All results below come from a machine-learned surrogate that estimates what the named method would give; none is a calculation or measurement. Some random noise has been added.

Surrogate r2SCAN | a single vanadium interstitial where TiPt3 meets Si(111) (remark: an idealized interface) | segregation energy per dopant atom | -1.98 eV
If you need the pair binding energy for one indium atom in place of a host Te atom adjacent to antimony occupying one Te site in 1L-MoTe2 (remark: all defects neutral), surrogate HSE06 gives 0.8 eV.
If you need the binding energy for neutral defects (isolated defects minus complex) for a vacancy of Ti next to Te on O's site in tetragonal SrTiO3 (I4/mcm), surrogate HSE06 gives 6.88 eV.
Within the surrogate HSE06 approximation, the association energy for neutral defects (positive if bound) for a vacancy on the arsenic sublattice neighboring an aluminum interstitial in CuAu-I ordered In$_{0.5}$Ga$_{0.5}$As (P$\bar{4}$m2, no. 115, an ordered alloy) takes the value about 2.1 eV.
If surrogate r2SCAN is used for interstitial nitrogen placed at the Cd (hcp)-on-Si(110) interface (remark: an idealized interface), the resulting interfacial segregation energy is -1.09 eV.
The short answer is that the surrogate r2SCAN interfacial work of separation for Pt3Sn(111) on V-terminated VB2(0001) (aluminium diboride structure) with 1.3e15 atoms/cm² of oxygen between them (remark: not checked against measurements) is 0.5 J m⁻².
Based on surrogate r²SCAN+rVV10, the interfacial work of separation for a layer of Os(0001) on a substrate of Ga2O3(100) (β-gallia structure) with 3.8e14 atoms/cm² of chromium sandwiched between them (remark: this method failed a lab check: a work of adhesion's change between two substrates) is estimated at 1.8 J m⁻².
Entry for Cl on O's site next to interstitial O in HfSiO4 (I41/amd): surrogate HSE06 pairing energy for neutral pair from neutral constituents (positive if bound) = about 3.0 eV.
For Ta(110) on Pd2Si(10-11) (Fe2P structure) with 8.2e14 chlorine atoms per square centimetre trapped beneath the film (remark: this method has passed no lab check, and failed one on pairs that react), surrogate r²SCAN+rVV10 gives the work of separation (relaxed separated slabs minus the joined interface, per unit area, with the impurity on its preferred side) as 0.7 J m⁻².
If surrogate r2SCAN is used for one iron atom in an interstitial position at an interface site in the a-Al0.6Nd0.4O1.5/Si(100) stack (remark: an idealized interface; a learned potential made the glass), the resulting segregation energy per atom (most stable interface position minus a position inside the semiconductor) is -0.03 eV.
[surrogate r²SCAN+rVV10] The work of separation (relaxed separated slabs minus the joined interface, per unit area, with the impurity on its preferred side) for the Sn(100)/HfSi2(111) (C49 structure) interface with 2.6 atoms of chlorine per square nanometre (remark: this method has passed no lab check, and failed one on pairs that react) is about 0.8 J m⁻².
